Estimates, from a fitted model

Each compound, then its ML-estimated formation enthalpy [eV/at.]
Mn₀.₉₈Cu₁.₈₄₅Sn₀.₉₉Au₀.₂₀₅Se₄ is -0.45
SiCd₂ is 0.02
IrO₂.₈₃Br₀.₁₇ is -0.69
Dy₅Os₃ is -0.32
Ir₀.₆₇S₁.₉₆O₀.₀₄ is -0.46